* a-Al2O3–largely disordered Al3W interface: ML-DFT-r2SCAN (remark: a learned potential made the glass) unrelaxed W_sep 1.92 J m-2
* NiAl(110) contact to ZnO(11-20): ML-r2SCAN+rVV10 with HSE06 band edges (remark: this method failed a lab check) n-SBH -0.02 eV